{"compound": "Ca5Ta4O15", "space_group": "P-3m1", "system": "(10-10) surface, from the bulk band edges", "method": "ML-HSE", "ionisation energy [eV]": 7.00}
{"compound": "BaRuF6 (011) surface", "space_group": "P-1", "system": "from the bulk band edges", "method": "ML-HSE", "ionisation energy [eV]": 8.12}
{"compound": "BiGaO3 (110) surface", "space_group": "C2/c", "system": "from the bulk band edges", "method": "ML-HSE", "ionisation energy [eV]": 6.65}
{"compound": "LuBi3O6 (010) surface", "space_group": "Pc", "system": "from the bulk band edges", "method": "ML-r²SCAN", "ionisation energy [eV]": 5.26}
{"compound": "YWB4 (010) surface", "space_group": "Pbam", "system": "from the bulk band edges", "method": "ML-r²SCAN", "ionisation energy [eV]": 4.46}
{"compound": "K2AlBS4 (100) surface", "space_group": "C2221", "system": "from the bulk band edges", "method": "ML-r²SCAN", "ionisation energy [eV]": 5.45}
{"compound": "SrLiAs (10-11) surface", "space_group": "P63/mmc", "system": "from the bulk band edges", "method": "ML-r²SCAN", "ionisation energy [eV]": 2.58}
{"compound": "K2AgVS4", "space_group": "Fddd", "system": "(011) surface, from the bulk band edges", "method": "ML-r2SCAN+rVV10", "ionisation energy [eV]": 4.42}
{"compound": "K2InBr5·H2O (210) surface", "space_group": "Pnma", "system": "from the bulk band edges", "method": "ML-HSE", "ionisation energy [eV]": 7.11}
{"compound": "LaAsO3 (010) surface", "space_group": "Pna21", "system": "from the bulk band edges", "method": "ML-r²SCAN", "ionisation energy [eV]": 5.71}
{"compound": "Sr3GaSb3 (001) surface", "space_group": "Cmce", "system": "from the bulk band edges", "method": "ML-r2SCAN+rVV10", "ionisation energy [eV]": 3.59}
{"compound": "MgGa2PbN4 (001) surface", "space_group": "I-42m", "system": "from the bulk band edges", "method": "ML-r²SCAN", "ionisation energy [eV]": 5.11}